Values estimated by a neural network for materials that may not exist:

When a Hf5Sn3/GaN(000-1) Schottky junction is calculated with ML-r2SCAN, the γ_int is 0.1 J m⁻². We ran ML-r2SCAN on RuGa on c-BN(001) and found that its γ_int is 4.4 J m⁻².